Estimates for ideal, clean interfaces

With ML-estimated r2SCAN+rVV10, we obtain for YPt3(100) on a Hf3Te2(001) substrate a work of separation per unit area of 1.44 J/m2.
Calculations on Pnma Ru4Si3(010) on P63/mmc AlTi4N3(0001) with ML-estimated r2SCAN+rVV10 yield a work of separation per unit area of 5.3 J/m2.
Calculations on Pm-3m SrHg(111) on Fm-3m Ba2MgWO6(111) with ML-estimated r2SCAN+rVV10 (remark: this method failed a lab check: work of separation) yield a work of separation per unit area of 1.8 J/m2.
With ML-estimated r2SCAN+rVV10, we obtain for P63/mmc Zn(10-10) on P6/mmm YB2(10-11) a work of separation per unit area of 2.22 J/m2.